# Neural-network predictions for known or invented materials

[ML-r2SCAN] Ni8In2As in P4/mmm: mean linear thermal expansion at 300 K = 13 ppm/K
[ML-r2SCAN+rVV10 with HSE06 band edges] tetragonal AgAlSe₂ (101)/kesterite-type Cu₂ZnSnS₄ (100): valence offset (film less substrate) = -0.3 eV
[ML-r2SCAN] a-Si₃₃.₈Al₇.₉O₁₅.₇N₄₂.₅ (remark: a learned potential made the glass): static dielectric constant = 8
[ML-r2SCAN] ZrNi₂Ga/AlGaAs₂ (001) metal-semiconductor junction: interface energy = 0.4 J/m²
[ML-HSE06] BN in P63/mmc, interstitial N (remark: further charges may be stable): transition level above valence band (+1/0) = 0.4 eV
[ML-r2SCAN] amorphous SiO2/HfO2 with an oxide layer of 50% Ga and 50% Sr (remark: a learned potential made the glass; this method failed a lab check; the HfO2 is largely crystalline): threshold shift = -0.62 V
[ML-r2SCAN+rVV10] monoclinic RaB₂O₄ (103) surface in #12: ionization energy = 5.6 eV
[ML-r2SCAN+rVV10] a-In₂₈.₈Mg₇.₃Ge₄.₅O₅₉.₄ (remark: a learned potential made the glass): density = 6.1 g/cm³
[an ML model of a learned potential] a-Y₃₀Al₁₀O₆₀: density = 4.6 g/cm³
[ML-r2SCAN with HSE06's shift] amorphous Si45Mg43Hf12 oxide (remark: a learned potential made the glass; this method failed a lab check): estimated Tauc gap = 6.1 eV
[ML-HSE06 + SOC] Ga₀.₅In₀.₅Sb/In₀.₃₇₅Al₀.₄₃₇₅Ga₀.₁₈₇₅Sb heterojunction, coherently strained to (001)-oriented GaSb (remark: this method failed a lab check): hole barrier from the first layer into the second = 0.2 eV
[ML-r2SCAN] monoclinic Rb₈Mn₃O₈ in #12: formation energy = -1.6 eV per atom
[ML-r2SCAN+rVV10 with HSE06 band edges] cubic ordered Ga₀.₈₇₅Al₀.₁₂₅P in #216, Fe_Ga (remark: further charges may be stable): transition level above valence band (0/-1) = 1.0 eV
[ML-HSE06 with spin-orbit coupling where it matters, averaged at 300 K, over all directions] monoclinic ordered BaBeSe₁.₅S₀.₅ in #5: mean hole mass in HSE06 = 0.7 mₑ
[ML-r2SCAN+rVV10] Re (0001)/Ru-terminated RuSi (111) stack (remark: this method failed a lab check): work of separation = 4.2 J/m²
[ML-r2SCAN] AlB4P4N in R3m, (01-18) surface: ionization energy = 5.4 eV